Surrogate-model predictions

We ran estimated r²SCAN+rVV10 on orthorhombic BaZnF4(010) covered by cubic Nb3Au(110) (remark: this method failed a lab check: work of separation) and found that its work of separation is 1.1 J/m².

We ran estimated r²SCAN+rVV10 on hexagonal GaN(10-10) covered by trigonal Rb2PtC2(10-10) and found that its work of separation is 0.6 J/m².

We ran estimated r²SCAN+rVV10 on tetragonal AgYTe2(001) covered by orthorhombic ZnSiN2(010) and found that its work of separation is 1 J/m².

We ran estimated r²SCAN+rVV10 on monoclinic Ta6S(100) covered by cubic CoSi2(110) and found that its work of separation is 3.9 J/m².

When orthorhombic As2SO6(001) covered by hexagonal HfB2(10-11) is calculated with estimated r²SCAN+rVV10 (remark: this method failed a lab check: work of separation), the work of separation is 0.9 J/m².

When orthorhombic Pd3S(111) covered by rhombohedral MoB2(10-14) is calculated with estimated r²SCAN+rVV10, the work of separation is 3.3 J/m².

We ran estimated r²SCAN+rVV10 on rhombohedral B6P(0001) covered by SiC(111)A (F-43m) and found that its work of separation is 4.5 J/m².

When cubic K2Pt(111) covered by trigonal MgCl2(0001) is calculated with estimated r²SCAN+rVV10, the work of separation is 0.2 J/m².

When hexagonal Ti2InN(10-10) covered by hexagonal Tb(0001) is calculated with estimated r²SCAN+rVV10, the work of separation is 2.6 J/m².

When Fm-3m Cu(100) on F-43m HfPdSn(110) is calculated with estimated r²SCAN+rVV10 (remark: this method failed a lab check: work of separation), the work of separation is 3.2 J/m².

We ran estimated r²SCAN+rVV10 on orthorhombic BaTiO3(100) covered by cubic CaSe(100) and found that its work of separation is 1.6 J/m².

When Pm-3m Ba3SnO(110) on Pm-3n Nb3Sn(100) is calculated with estimated r²SCAN+rVV10, the work of separation is 1.4 J/m².

We ran estimated r²SCAN+rVV10 on orthorhombic SrSnO3(101) covered by orthorhombic LaFeO3(100) and found that its work of separation is 1.7 J/m².

We ran estimated r²SCAN+rVV10 on cubic InSb(100) covered by orthorhombic Pd3B(110) (remark: this method failed a lab check: work of separation) and found that its work of separation is 2 J/m².

We ran estimated r²SCAN+rVV10 on tetragonal CdAs2(110) covered by tetragonal LaCuOSe(100) and found that its work of separation is 0.8 J/m².

When I4/mmm Pt2Si(100) on Fd-3m Si(100) is calculated with estimated r²SCAN+rVV10 (remark: this method failed a lab check: work of separation), the work of separation is 3.2 J/m².

When cubic KI(100) covered by tetragonal SrZnF4(001) is calculated with estimated r²SCAN+rVV10, the work of separation is 0.3 J/m².

When rhombohedral InSe(0001) covered by cubic Cu(100) is calculated with estimated r²SCAN+rVV10 (remark: this method failed a lab check: work of separation), the work of separation is 0.8 J/m².

When cubic ZrB12(100) covered by cubic YRh2(100) is calculated with estimated r²SCAN+rVV10, the work of separation is 4.5 J/m².

When F-43m ScNiBi(110) on Pnma CaTiO3(001) is calculated with estimated r²SCAN+rVV10, the work of separation is 1.1 J/m².

When cubic HfW2(111) covered by cubic YMg(111) is calculated with estimated r²SCAN+rVV10, the work of separation is 4.3 J/m².

When trigonal Tm2O2S(0001) covered by hexagonal Zr5Si3(10-10) is calculated with estimated r²SCAN+rVV10 (remark: this method failed a lab check: work of separation), the work of separation is 2.4 J/m².

We ran estimated r²SCAN+rVV10 on cubic FeCo(110) covered by trigonal Ti2O(01-11) and found that its work of separation is 4.1 J/m².

When cubic YbPd(111) covered by orthorhombic WP2(010) is calculated with estimated r²SCAN+rVV10, the work of separation is 2.6 J/m².

When Rh(111)/BaO(110) is calculated with estimated r²SCAN+rVV10 (remark: this method failed a lab check: a work of adhesion's change between two substrates), the work of separation is 1.5 J/m².

When monoclinic Zn3Mo2O9(001) covered by orthorhombic Pt3Ge2(100) is calculated with estimated r²SCAN+rVV10 (remark: this method failed a lab check: work of separation), the work of separation is 1 J/m².

When Pm-3m TbHg(110) on P2/c Lu2WO6(100) is calculated with estimated r²SCAN+rVV10 (remark: this method failed a lab check: work of separation), the work of separation is 2 J/m².

When hexagonal PtSb(10-10) covered by cubic TiN(100) is calculated with estimated r²SCAN+rVV10, the work of separation is 0.9 J/m².

We ran estimated r²SCAN+rVV10 on trigonal Er2O2Se(0001) covered by hexagonal WN(0001) (remark: this method failed a lab check: work of separation) and found that its work of separation is 2.5 J/m².

We ran estimated r²SCAN+rVV10 on Pm-3m TmAu(111) on P4/mmm NbIr(101) and found that its work of separation is 3.1 J/m².

We ran estimated r²SCAN+rVV10 on Ir(111)/Al-terminated Ta2AlC(0001) (remark: this method has passed no lab check, and failed one on pairs that react) and found that its work of separation is 5 J/m².

We ran estimated r²SCAN+rVV10 on C2/m Nb2Se(100) on R-3m YOF(0001) (remark: this method failed a lab check: work of separation) and found that its work of separation is 0.5 J/m².